Rh$_2$InAl$_3$La$_9$ [Cmcm] by ML-DFT (r2SCAN) -> ħω_p 1.73 eV
Pd$_9$Hf$_5$P$_7$ [Amm2] by ML-DFT (r2SCAN) -> ħω_p 1.86 eV